{"compound": "monoclinic MgIn2CrO5", "space_group": "No. 4", "method": "ML-r2SCAN+U", "remark": "without LO-TO splitting", "highest zone-center phonon [cm-1]": 657}
{"compound": "hexagonal ZrAg5", "space_group": "No. 191", "method": "ML-r²SCAN", "resistivity at 300 K [μΩ cm]": 25.1}
{"compound": "cubic Mn5AuS8", "space_group": "No. 216", "system": "(100) slab", "method": "ML-r²SCAN", "work function [eV]": 5.49}
{"compound": "hexagonal KBaP", "space_group": "No. 189", "method": "ML-HSE06", "electronic permittivity": 6.48}
{"compound": "GaSi3C3N", "space_group": "Pmm2", "method": "ML-r2SCAN and r2SCAN+rVV10", "electronic permittivity": 6.31}
{"compound": "orthorhombic BeGeN2", "space_group": "No. 26", "system": "(102) slab", "method": "ML-r²SCAN", "ionization potential [eV]": 5.95}
{"compound": "a-Sb–Se–S (61 at.% Sb, 23 at.% Se and 16 at.% S)", "method": "ML-r2SCAN with HSE06's shift", "remark": "a learned potential made the glass; this method failed a lab check", "predicted Tauc gap [eV]": 0.55}
{"compound": "monoclinic Nd3AlGa2O9", "space_group": "No. 6", "method": "ML-r2SCANh", "remark": "without LO-TO splitting", "highest zone-center phonon [cm-1]": 767}
{"compound": "monoclinic Na3GdCl6", "space_group": "No. 14", "system": "(10-1) slab", "method": "ML-r2SCAN+rVV10", "surface energy [J/m2]": 0.35}
{"compound": "KTaO3/SrZr0.75Sn0.25O3, (001) orientation, at the in-plane lattice constant of PbHfO3", "method": "an ML model of a dielectric-dependent hybrid + SOC", "remark": "this method failed a lab check", "electron barrier from the first layer into the second [eV]": 2.19}
{"compound": "tetragonal HfInSb", "space_group": "No. 139", "system": "(001) slab", "method": "ML-r²SCAN", "adsorption energy of O by r2SCAN [eV]": -0.25}
{"compound": "NaTa0.5Sb0.5O3/BiAl0.75Sc0.25O3, (001) orientation, at the in-plane lattice constant of BiAl0.75Sc0.25O3", "method": "an ML model of a dielectric-dependent hybrid + SOC", "remark": "this method failed a lab check", "electron barrier from the first layer into the second [eV]": -0.79}
{"compound": "hexagonal GaSe2", "space_group": "No. 191", "method": "ML-r2SCAN, from the Fermi surface", "mean plasma frequency [eV]": 4.89}
{"compound": "BaSnO3(100) on GaAs(110)", "method": "ML-r2SCAN+rVV10", "remark": "this method failed a lab check", "work of separation [J/m²]": 0.91}
{"compound": "Si0.96875Ge0.03125/Si0.125Ge0.875, (110) orientation, at the in-plane lattice constant of Sn", "method": "ML-HSE06 + SOC", "remark": "this method failed a lab check", "electron barrier from the first layer into the second [eV]": 0.16}
{"compound": "SrGd2O4(001) with a Ge3N4(10-10) overlayer", "method": "ML-r2SCAN+rVV10 with HSE06 band edges", "remark": "4f levels left out", "valence offset (film less substrate) [eV]": 0.82}
{"compound": "amorphous aluminum magnesium lanthanum oxide (La/(Al+Mg+La) = 0.07, Mg/(Al+Mg+La) = 0.06)", "method": "ML-r2SCAN+rVV10", "remark": "a learned potential made the glass", "formation energy [eV/atom]": -3.26}
{"compound": "rhombohedral Li8GeO6", "space_group": "No. 148", "method": "ML-PBEsol+U", "static dielectric constant": 10.7}
{"compound": "Sr8Rh2Au3", "space_group": "C2/m", "system": "neutral Au vacancy, Au-rich", "method": "ML-r²SCAN", "formation energy [eV]": 1.35}
{"compound": "film of Pd(111) on VSi2(11−21)", "method": "ML-r2SCAN+rVV10", "remark": "this method failed a lab check", "work of separation [J/m²]": 4.31}
{"compound": "tetragonal FeIn3P2S2", "space_group": "No. 115", "method": "ML-r2SCAN+rVV10", "mean lattice thermal conductivity with one isotope of each element at 300 K by the Boltzmann equation in r2SCAN [W/(m K)]": 10.7}
{"compound": "In0.5625Ga0.4375As0.5Sb0.5/In0.875Ga0.125As, (110) orientation, at the in-plane lattice constant of InP", "method": "ML-HSE06 + SOC", "remark": "this method failed a lab check", "electron barrier from the first layer into the second [eV]": -0.42}
{"compound": "hexagonal NaLi3PbCl6", "space_group": "No. 187", "method": "ML-r2SCAN and r2SCAN+rVV10", "static dielectric constant": 15.7}
{"compound": "monolayer ZrSe3/Bi(0001) interface", "method": "ML-r2SCAN+rVV10 with HSE06 band edges", "remark": "this method failed a lab check", "electron barrier [eV]": 0.41}
{"compound": "monolayer Bi2Se3 on TiSe2", "method": "ML-r2SCAN+rVV10", "unrelaxed work of separation [J/m²]": 0.25}
{"compound": "P6422 TaSi2(0001) on R-3m PdCoO2(01-12)", "method": "ML-r2SCAN+rVV10", "remark": "this method failed a lab check", "work of separation [J/m²]": 2.86}
{"compound": "crystalline V3AlN4/a-HfO2 gate stack, with 2 interfacial O atoms per nm²", "method": "ML-r²SCAN", "remark": "a learned potential made the glass; this method failed a lab check", "effective work function [eV]": 4.44}
{"compound": "monoclinic AgBi2Se3F", "space_group": "No. 11", "method": "ML-r²SCAN", "static dielectric constant": 89}
{"compound": "tetragonal Zn2MnO4", "space_group": "No. 91", "system": "(110) slab", "method": "ML-r²SCAN", "ionization potential [eV]": 5.92}
{"compound": "monoclinic Ca10Sb2S7", "space_group": "No. 8", "system": "neutral vacancy on the S sublattice (V(S)), S-rich conditions", "method": "ML-r²SCAN", "formation energy [eV]": 5.22}
{"compound": "amorphous Zn66Ti28Sn6 oxide", "method": "ML-r2SCAN+rVV10", "remark": "a learned potential made the glass", "formation energy [eV/atom]": -2.20}
{"compound": "Li2RuNbO6", "space_group": "R3", "method": "ML-r2SCANh", "predicted band gap [eV]": 2.04}